At the ML-hybrid DFT (HSE06) level, F12Li2RbRh3 [R-3m] shows a predicted band gap of 3.48 eV.
According to ML-hybrid DFT (HSE06), a Sn antisite on the Nb site in ordered Ba1.5Sr4.5Nb4SnO18 [P-1] (remark: further charges may be stable) has a (+/0) CTL above the VBM of 0.39 eV.
According to ML-r²SCAN with HSE06 band edges, an Y5Sn3/4H-SiC(0001) stack (remark: this method failed a lab check) has an n-type SBH of 1.10 eV.
At the ML-r²SCAN+rVV10 level, AsPO5 [P212121] shows a formation energy from the elements of -1.81 eV per atom.
According to ML-DFT (r2SCAN), CdGa [Fd-3m] has a ħω_p of 8.70 eV.
According to ML-hybrid DFT (HSE06), a-AlMgSiOx (Al:Mg:Si = 41:41:18) (remark: a learned potential made the glass) has a predicted Eg including tail states of 5.04 eV.
At the ML-r²SCAN+rVV10 with HSE06 band edges level, the 1L BiOCl/graphite interface (remark: this method failed a lab check) shows an n-type SBH of -0.01 eV.
According to ML-DFT (r2SCAN), N4O2Sn3Ti [Ibca] has a G-modulus of 113 GPa.